Estimated by a model fitted to DFT

At the ML-estimated r²SCAN+rVV10 level, a film of AgCl(100) on CoAsS(010) shows a work of separation W_sep of 0.91 J/m^2.